Machine-learning estimates for known or invented materials (not simulated directly):

BaCuO₂(O₂) [P-1, #2], (001) facet, from the bulk band edges by ML-r2SCAN => ionization potential 4.6 eV
Bi2MoO6 [C2/c], (100) surface, from the bulk band edges by ML-HSE06 => ionization potential 7.0 eV
chalcopyrite ZnGeN₂(110) surface, from the bulk band edges by ML-r2SCAN => ionization potential 6.2 eV
ZnMoS₄(110) surface [I-4, #82], from the bulk band edges by ML-HSE06 => ionization potential 6.7 eV